Estimated by a model fitted to DFT

With ML-HSE06, we obtain for Ga on Al's site next to Na on Al's site in θ-Al2O3 in C2/m a pairing energy (energy cost of separating the pair) for Fermi level at the valence band maximum of -0.09 eV.
Calculations on Mo on In's site next to a vacancy of P in zinc-blende InP in F-43m with estimated HSE06 yield a pairing energy (energy cost of separating the pair) for (Mo_In–V_P)^3+ from Mo_In^2+ + V_P^1+ of 0.06 eV.
Calculations on P_O–F_i in monoclinic zirconia with ML-predicted HSE06 yield a pairing energy (energy cost of separating the pair) for (P_O–F_i)^2+ from P_O^3+ + F_i^1- of 2.26 eV.
Calculations on Ge_Si–Be_i in 4H-silicon carbide in #186 with estimated HSE06 (remark: shallow levels aren't counted) yield a charge-state transition level (2+/0) referenced to the VBM of 2.04 eV.
Calculations on Sn migration by the interstitial mechanism in ZrSiO4 in I41/amd (zircon-type, charge +4) with surrogate r²SCAN yield a migration barrier of 1.21 eV.
Calculations on Ag on Hf's site next to Zn on Zr's site in HfZrO4 in Pc (an ordered alloy) with ML-predicted HSE06 yield a pairing energy (energy cost of separating the pair) for (Ag_Hf–Zn_Zr)^3- from Ag_Hf^1- + Zn_Zr^2- of 0.36 eV.
With estimated HSE06, we obtain for Ni_i–O_i in hafnium oxide in #29 a pairing energy (energy cost of separating the pair) for neutral defects of 2.25 eV.
With ML-predicted HSE06, we obtain for Sr_La–Ta_La in A-type lanthanum oxide (remark: shallow levels aren't counted) a charge-state transition level (1-/3-) referenced to the VBM of 5.13 eV.
With ML-HSE06, we obtain for Ag_La–Si_La in rhombohedral lanthanum aluminate a pairing energy (energy cost of separating the pair) for Fermi level at the valence band maximum of 0.41 eV.
Calculations on C_B–K_i in h-boron nitride in #194 with estimated HSE06 (remark: shallow levels aren't counted) yield a charge-state transition level (2+/1+) referenced to the VBM of 2.23 eV.
Calculations on diffusion of carbon-site manganese via carbon vacancies in carbon in #227 (diamond-cubic, -1 charge state) with ML-estimated r²SCAN yield a migration barrier of 7.77 eV.
With estimated HSE06, we obtain for S_Se–H_i in zinc selenide a pairing energy (energy cost of separating the pair) for neutral defects of 0.23 eV.